These calculated values have been blurred a little, so none is exact

approximate HSE06 run on sinoite (Si₂N₂O), antisite O on the N sublattice (remark: some electrons of O_N(-3) may be the host's own) finished: (−1/−3) level's depth below the conduction band minimum = 0.1 eV